ML estimates for real and hypothetical materials (not calculations)

ML-r²SCAN+U run on SrCo3As6Pb2O21 [P-1] finished: effective mass of holes = 19.7 m₀
ML-r2SCAN meta-GGA run on La4GePS2 [P2/m] finished: plasma frequency ω_p = 3.26 eV